Estimates, from a fitted model

# ML-estimated bulk modulus [gigapascals]
Re0.92Fe0.08 = 370
CaCu3Ti4Se12 = 74
Rb0.06K0.94O3 = 19
ZrNiAs = 150
MnMo0.92W0.08S4 = 34
B12.48Ga0.52N2 = 190
InC2 = 90
GdMgH3O7Se [Pnma] = 67